Estimated by a model fitted to DFT

{"formula": "NbRu(101) (P4/mmm) grown on CdTe(111)B (F-43m)", "xc": "estimated r2SCAN+rVV10", "remark": "this method failed a lab check: work of separation", "work of separation [J m⁻²]": 1.98}
{"formula": "MoP(10-11) (P-6m2) grown on PtGe2(010) (Pnnm)", "xc": "estimated r2SCAN+rVV10", "work of separation [J m⁻²]": 2.58}
{"formula": "MgTe2(100) (Pa-3) grown on SrO(100) (Fm-3m)", "xc": "estimated r2SCAN+rVV10", "work of separation [J m⁻²]": 0.4}
{"formula": "GdTaO4(001) (P2/c) grown on CaZnF4(001) (I4_1/a)", "xc": "estimated r2SCAN+rVV10", "work of separation [J m⁻²]": 1.72}